Approximate values: calculated results with some random noise added.

With exchange and correlation described by approximate r²SCAN+rVV10 with HSE06 band edges, the conduction band lineup (AlInP2 measured from BaS) for AlInP2(001) [zincblende (100)] deposited on BaS(100) is 0.21 eV.
In the case of zinc-blende BN(111)B deposited on PbCl2(001), the conduction band lineup (BN measured from PbCl2) from approximate r²SCAN+rVV10 with HSE06 band edges is 2.9 eV.
The approximate r²SCAN+rVV10 with HSE06 band edges data give the conduction band lineup (HfO2 measured from Cu2CdGeSe4) for P42/nmc HfO2(001) on I-42m Cu2CdGeSe4(001) as 1.60 eV.
Result for SrSe(100) deposited on TaON(100), approximate r²SCAN+rVV10 with HSE06 band edges level, conduction band lineup (SrSe measured from TaON): about 0.74 eV.
For zinc-blende BN(110) deposited on AlP(110), the conduction band lineup (BN measured from AlP) at the approximate r²SCAN+rVV10 with HSE06 band edges level of theory is about 1.39 eV.
Within the approximate r²SCAN+rVV10 with HSE06 band edges approximation, the conduction band lineup (ZnS measured from BaWO4) for cubic ZnS(110) deposited on BaWO4(001) takes the value 0.11 eV.
For BeSe(110) deposited on InGa3N4(010) [wurtzite (11-20)], the approximate r²SCAN+rVV10 with HSE06 band edges conduction band lineup (BeSe measured from InGa3N4) is 1.0 eV.
The table lists the approximate r²SCAN+rVV10 with HSE06 band edges conduction band lineup (CsAuCl3 measured from SiO2) for I4/mmm CsAuCl3(001) on P41212 SiO2(001) as about -2.83 eV.
The conduction band lineup (SnS2 measured from SnTe) for SnS2(0001) deposited on SnTe(100), according to approximate r²SCAN+rVV10 with HSE06 band edges, is -0.04 eV.
Estimated conduction band lineup (GaP measured from MgSc2S4) for GaP(110) deposited on MgSc2S4(110) (approximate r²SCAN+rVV10 with HSE06 band edges): 1.26 eV.
Note on InGaP2(100) [zincblende (110)] deposited on SiSe2(010): conduction band lineup (InGaP2 measured from SiSe2) with approximate r²SCAN+rVV10 with HSE06 band edges is about -0.14 eV.
Approximate r²SCAN+rVV10 with HSE06 band edges conduction band lineup (BaAgP measured from Th3P4) for P63/mmc BaAgP(10-10) on I-43d Th3P4(100): 0.99 eV.
If you need the conduction band lineup (MoS2 measured from CsGeI3) for rhombohedral MoS2(0001) deposited on CsGeI3(11-20), approximate r²SCAN+rVV10 with HSE06 band edges gives -0.43 eV.
Modelling Ia-3 Gd2O3(110) on I4mm BaSrTi2O6(100) [perovskite (110)] (remark: 4f levels left out) with approximate r²SCAN+rVV10 with HSE06 band edges, one finds that the conduction band lineup (Gd2O3 measured from BaSrTi2O6) is 2.7 eV.
Estimated conduction band lineup (AlAs measured from Sr4P2O) for AlAs(110) deposited on Sr4P2O(001) (approximate r²SCAN+rVV10 with HSE06 band edges): about -0.3 eV.
For Sr3P4(110) deposited on CaZrO3(010), we find the approximate r²SCAN+rVV10 with HSE06 band edges conduction band lineup (Sr3P4 measured from CaZrO3) to be about -0.88 eV.
According to approximate r²SCAN+rVV10 with HSE06 band edges, the conduction band lineup (BN measured from BaS3) for hexagonal BN(0001) deposited on BaS3(100) equals 2.5 eV.
When ZnGa2O4(110) deposited on GdScO3(001) (remark: 4f levels left out) is treated with approximate r²SCAN+rVV10 with HSE06 band edges, the conduction band lineup (ZnGa2O4 measured from GdScO3) is -2.0 eV.
